Estimates, from a fitted model

Columns: ML-estimated lattice constant a [Angstrom]; ML-estimated bulk modulus [GPa]; ML-estimated formation enthalpy [eV/atom]
Cs2CuF3.1Br0.9 (I4/mmm) = 5.21, 22.8, -2.32
As1 Cu1 Nd1 O1 (P4/nmm) = 3.93, 102, -1.88
I2 Te1 (I4/mcm) = 8.6, 13.3, -0.09
Co1 Mg3 (P63cm) = 7.1, 59, -0.01
Cd2 P1 Pd3 (Fd-3m) = 7.1, 128, -0.49
As6 Be2 Ca3 O20 Si2 Zr1 (P-3c1) = 9.7, 71, -2.47
Ce2Co5C3 (P4/mbm) = 5.67, 180, -0.36
Cl18 Li1 N1 W6 (P63/m) = 10.7, 25.2, -1.04
Zr0.62Nb0.38N (Fm-3m) = 4.02, 258, -1.68
Cl25 Cs10 Ga9 (P63/mcm) = 10.6, 13.7, -1.78
LaMnGe3 (P63/mmc) = 5.25, 79, -0.55
Dy2 Li1 O11 Sb3 (Pn-3) = 8.8, 155, -2.46
HgLa2O4 (I-42d) = 5.80, 107, -2.83
F1 Ge2 K2 O6 Sc1 (P42/mnm) = 8.4, 73, -2.61
Bi1 N2 P1 (I-42d) = 5.78, 120, -0.06
La1 O12 Pd4 Zn3 (Im-3) = 7.9, 190, -1.29
Cr1 I3 In1 (P63cm) = 8.9, 17.3, -0.56
Li6 Ni1 Sb2 (P-62m) = 6.6, 35.9, -0.55
CeCr2Ge2C (P4/mmm) = 4.03, 129, -0.43
Rb1.54Cu0.5Ti7.5O16 (I4/m) = 11.0, 135, -3.12
ScTl0.95Cu0.05S2 (P63/mmc) = 3.78, 55, -1.54
Te1.96Sb0.25Se1.04Bi1.75 (R-3m) = 4.26, 41.2, -0.21
Ba3CuN2O (P4/mmm) = 5.02, 54, -1.23
In1.96Sn0.04O3.021 (Ia-3) = 10.7, 181, -1.91
Ag1 Al1 Cr4 S8 (F-43m) = 10.0, 96, -0.91
Co1 Sn5 Tb1 (P4/mmm) = 4.81, 75, -0.37
F6 H24 In8 N2 Tc1 (R-3) = 11.2, 15.9, -0.50
Cr1 O1 (Fm-3m) = 3.86, 155, -1.94
Ge1 N1 O2 P1 (I4/mmm) = 6.6, 39.4, -1.36
Nb2SB0.43C0.57 (P63/mmc) = 3.36, 204, -0.93
Ho1.8Sc4.2RuTe2 (P-62m) = 7.7, 71, -0.88
Co1 F1 Fe1 Mn1 (F-43m) = 4.43, 125, -0.97